# Surrogate-model predictions for known or invented materials

compound & symmetry & system & theory & remark & result \\
\hline
hexagonal IrLi$_5$ & No. 176 & - & ML-r2SCAN meta-GGA & - & plasma frequency ω$_p$ 3.69 eV \\
Hf2SnO3N2 & Cmc21 & (110) surface & ML-r2SCAN meta-GGA & - & VBM depth below vacuum 5.85 eV \\
GaAs0.25Sb0.75/GaAs0.5Sb0.5 on InP(001) & - & - & ML-HSE06 + SOC & this method failed a lab check & conduction band lineup (second layer measured from the first layer) -0.15 eV \\
LiCu3TiTe4 & P-43m & - & ML-r2SCAN meta-GGA & - & compression modulus 38.8 GPa \\